Rough figures, taken from calculations and perturbed at random

| crystal | symmetry | system | functional | remark | result |
|---|---|---|---|---|---|
| quartz (SiO2) | #154 | C–Na complex (C_O–Na_i) | approximate HSE06 | C_O–Na_i(+1) is lower with its parts further apart | (0/+1) donor level above the valence band 3.7 eV |
| cubic diamond (C) | - | Mg–S complex (Mg_C–S_C) | approximate HSE06 | - | (−2/0) transition level above the valence band 5.83 eV |
| wurtzite GaN | - | B–F complex (B_Ga–F_N) | approximate HSE06 | - | (0/+2) transition level above the valence band 2.4 eV |
| wurtzite AlN | #186 | Be–vacancy complex (Be_Al–Vac_Al) | approximate HSE06 | Be_Al–v_Al(+1) can rearrange into a lower defect; the host may rearrange around Be_Al–v_Al(+1); Be_Al–v_Al can rearrange into a lower defect | (0/+1) donor level above the valence band 1.67 eV |